Estimates for ideal, clean interfaces

formula	theory	remark	result
Pnma PtSi (100)/Pm-3m BaZrO3 (100) interface	estimated r²SCAN+rVV10	this method failed a lab check: work of separation	work of separation (WoS) 1.98 J m⁻²
Pm-3m Ba3SnO(100) on Pbam Y4C5(100)	estimated r²SCAN+rVV10	-	work of separation (WoS) 1.55 J m⁻²
Pm-3m Ti3AlC(110) on Fm-3m Mg2Sn(110)	estimated r²SCAN+rVV10	this method failed a lab check: work of separation	work of separation (WoS) 2.34 J m⁻²
Hf (0001)–YF3 (001) interface	estimated r²SCAN+rVV10	this method failed a lab check: a work of adhesion's change between two substrates	interfacial cleavage energy 1.35 J m⁻²
P63/mmc PtSn (10-10)/Fm-3m NaCl (110) interface	estimated r²SCAN+rVV10	this method failed a lab check: work of separation	work of separation (WoS) 0.54 J m⁻²
Fm-3m LaMg3 (100)/P42/nmc HfO2 (001) interface	estimated r²SCAN+rVV10	this method failed a lab check: work of separation	work of separation (WoS) 1.69 J m⁻²
Fm-3m Ag (111)/Fm-3m Pd (100) interface	estimated r²SCAN+rVV10	-	work of separation (WoS) 2.96 J m⁻²
Rh (001)–B-terminated MoB2 (0001) interface	estimated r²SCAN+rVV10	this method has passed no lab check, and failed one on pairs that react	interfacial cleavage energy 5.15 J m⁻²
F-43m Li2AgSb (110)/Pm-3m RbAu (110) interface	estimated r²SCAN+rVV10	-	work of separation (WoS) 0.75 J m⁻²
Pm-3m AuZn (110)/P63/mmc Hf2S (10-12) interface	estimated r²SCAN+rVV10	-	work of separation (WoS) 3.02 J m⁻²
Pnnm Pd2B (101)/P-6m2 WN (0001) interface	estimated r²SCAN+rVV10	-	work of separation (WoS) 4.97 J m⁻²
Fm-3m Ca (100)/P-3m1 Sc2C (0001) interface	estimated r²SCAN+rVV10	-	work of separation (WoS) 1.4 J m⁻²
P6/mmm VB2 (10-11)/I4/mmm MoSi2 (110) interface	estimated r²SCAN+rVV10	-	work of separation (WoS) 3.36 J m⁻²
Im-3m Fe (110)/Pbcn W2C (101) interface	estimated r²SCAN+rVV10	-	work of separation (WoS) 4.43 J m⁻²
Pm-3m VTc (111)/Cmcm ZrGe2 (021) interface	estimated r²SCAN+rVV10	-	work of separation (WoS) 3.68 J m⁻²
P21/m HfS3 (001)/F-43m CdTe (110) interface	estimated r²SCAN+rVV10	-	work of separation (WoS) 0.18 J m⁻²
Cmcm ZrSi2(010) on P213 PtAl(100)	estimated r²SCAN+rVV10	-	work of separation (WoS) 2.84 J m⁻²
P4132 Mo3Al2C(100) on Pm-3m ZrIr3(111)	estimated r²SCAN+rVV10	-	work of separation (WoS) 4.71 J m⁻²
I4/mmm NbPd3 (112)/Cmmm Ta5B6 (010) interface	estimated r²SCAN+rVV10	-	work of separation (WoS) 4.94 J m⁻²
P42/mnm GeO2 (100)/I4/mmm Ba2SnO4 (001) interface	estimated r²SCAN+rVV10	-	work of separation (WoS) 0.44 J m⁻²
P63mc ZnO(10-10) on Pnma Mg2SiO4(100)	estimated r²SCAN+rVV10	-	work of separation (WoS) 1.44 J m⁻²
Pnma Ba3GeO (010)/Cmc21 Bi2GeO5 (100) interface	estimated r²SCAN+rVV10	-	work of separation (WoS) 1.21 J m⁻²
Cmcm SrSn (010)/Pnna BiNbO4 (110) interface	estimated r²SCAN+rVV10	this method failed a lab check: work of separation	work of separation (WoS) 1.23 J m⁻²
I-42d CuBSe2(101) on Pmmn CrSBr(001)	estimated r²SCAN+rVV10	-	work of separation (WoS) 0.32 J m⁻²
Zr (0001)–SrMoO3 (110) interface	estimated r²SCAN+rVV10	this method has passed no lab check, and failed one on pairs that react	interfacial cleavage energy 3.29 J m⁻²
Fm-3m Pt(110) on Pm-3m HfIr3(100)	estimated r²SCAN+rVV10	-	work of separation (WoS) 5.46 J m⁻²
Im-3m V(110) on I41/amd LuVO4(110)	estimated r²SCAN+rVV10	this method failed a lab check: work of separation	work of separation (WoS) 2.6 J m⁻²
Cu (001)–ZrN (110) interface	estimated r²SCAN+rVV10	this method has passed no lab check, and failed one on pairs that react	interfacial cleavage energy 2.8 J m⁻²
P63/mmc Tc (0001)/Fd-3m HfMo2 (100) interface	estimated r²SCAN+rVV10	-	work of separation (WoS) 4.86 J m⁻²
Pm-3m MgAu (100)/P63/mmc AuSn (10-10) interface	estimated r²SCAN+rVV10	-	work of separation (WoS) 1.73 J m⁻²
P63/mmc Mo2GaC(0001) on R-3m RbLuO2(0001)	estimated r²SCAN+rVV10	this method failed a lab check: work of separation	work of separation (WoS) 0.44 J m⁻²
P42/nmc HfO2 (001)/P4/nmm LaSF (001) interface	estimated r²SCAN+rVV10	-	work of separation (WoS) 1.05 J m⁻²